Properties predicted by machine learning for known or invented materials (not calculations)

amorphous Ag24Te50Se26
functional: ML-r2SCAN+rVV10
remark: a learned potential made the glass
Young's modulus: 29 GPa

amorphous C31Se30Te39
functional: ML-r2SCAN+rVV10
remark: a learned potential made the glass
Young's modulus: 19 GPa

amorphous B74H26 (mass density 1.766 g cm⁻³)
functional: ML-r2SCAN+rVV10
remark: a learned potential made the glass
Young's modulus: 154 GPa

amorphous Sb36S41Se23
functional: ML-r2SCAN+rVV10
remark: a learned potential made the glass
Young's modulus: 20 GPa

amorphous Sb56W44 oxide
functional: ML-r2SCAN+rVV10
remark: a learned potential made the glass
Young's modulus: 49 GPa

amorphous Ta86Zr10Ge4 oxide
functional: ML-r2SCAN+rVV10
remark: a learned potential made the glass
Young's modulus: 94 GPa

amorphous Pb0.63Al0.37O0.937N0.165
functional: ML-r2SCAN+rVV10
remark: a learned potential made the glass
Young's modulus: 47 GPa

amorphous 51Al2O3-27Na2O-14P2O5-8B2O3 (mol%)
functional: ML-r2SCAN+rVV10
remark: a learned potential made the glass
Young's modulus: 70 GPa